ML estimates for real and hypothetical materials (not calculations):

Calculations on monoclinic VCa2SrF8 [C2] with ML-r²SCAN+U and HSE06 yield a static dielectric constant ε0 of 7.6.
Calculations on trigonal ReAg2F6 [P-3m1] with ML-r²SCAN and HSE06 yield a static dielectric constant ε0 of 7.5.
Calculations on Sr4Hf3Ge8IrO28 [P-1] with ML-r²SCAN yield a static dielectric constant ε0 of 12.5.
Calculations on Ce4MnSn3O12 [P23] with ML-HSE06 yield a static dielectric constant ε0 of 21.9.
Calculations on monoclinic Bi7O5I11 [C2] with ML-r²SCAN yield a static dielectric constant ε0 of 28.1.
With ML-r²SCAN+U and HSE06, we obtain for monoclinic V3CoO9 [Cc] a static dielectric constant ε0 of 11.3.
Calculations on ZnIn2O3S [P21/m] with ML-r²SCAN and r²SCAN+rVV10 yield a static dielectric constant ε0 of 12.4.
Calculations on Rb12SbP3O16 [C2/c] with ML-r²SCAN yield a static dielectric constant ε0 of 8.4.
Calculations on monoclinic IrBi3O6 [P2_1/c] with ML-r²SCAN and PBEsol+U yield a static dielectric constant ε0 of 59.1.
Calculations on orthorhombic Nb3MgFe2C6O18 [Cmc2_1] with ML-r²SCAN+U and HSE06 yield a static dielectric constant ε0 of 8.8.
With ML-r²SCAN and r²SCAN+rVV10, we obtain for orthorhombic CuGd2TlS4 [Cmcm] a static dielectric constant ε0 of 19.3.
Calculations on rhombohedral CrZnF6 [R-3] with ML-r²SCAN+U and HSE06 yield a static dielectric constant ε0 of 7.9.